Values estimated by a neural network for materials that may not exist (not simulated directly).

We ran ML-r2SCAN+rVV10 on rubidium molybdenum selenide (Rb2MoSe4) in Pnma, No. 62 and found that its m_e* is 1.05 m_e.

We ran ML-r2SCAN on Tl6Pt9Rh4S2 in C2 and found that its free-carrier plasma frequency is 2.14 eV.

When amorphous SiMgYOxNy (Si:Mg:Y = 52:36:12, O:N = 86:14) is calculated with an ML model of a learned potential, the ρ is 3.05 g cm⁻³.

We ran ML-QSGW on Hg3MgTe4 in C2 and found that its predicted band gap is 1.29 eV.

We ran ML-r2SCAN on intermetallic HfMg2Rh2In3 in Amm2, No. 38 and found that its bulk modulus B_0 is 98 GPa.

We ran ML-r2SCAN+rVV10 with HSE06 band edges on a zinc(0001)/strontium oxide (110) stack and found that its barrier height Φ_Bn is 1.46 eV.

When the (100) surface of Th8O7 in C2/m is calculated with ML-r2SCAN, the work function Φ is 2.69 eV.

We ran ML-r2SCAN on nickel scandium oxide (Ni2Sc2O5) in P-3, No. 147 and found that its bulk modulus B_0 is 181 GPa.

When a cubic sodium(110) contact on tetragonal CaGeN2(110) is calculated with ML-r2SCAN+rVV10 with HSE06 band edges (remark: this method failed a lab check), the barrier height Φ_Bn is 2.03 eV.

When a neutral O vacancy in Li3Ge2TaO6 in Fddd (O-rich) is calculated with ML-r2SCAN+U, the energy of formation is 5.24 eV.

When Na3Sr3SbAs2 in P-62m, No. 189 is calculated with ML-r2SCAN+rVV10, the m_e* is 0.248 m_e.

We ran ML-r2SCAN on Ba6Ni12AgPd10Pt6 in P6_3/mmc, No. 194 and found that its bulk modulus B_0 is 112 GPa.